Machine-learning estimates for materials that may not exist (not calculations):

Calculations on ScCoRh2B2 (Cmmm) with ML-r²SCAN yield an elastic constant (C11) of 418 GPa.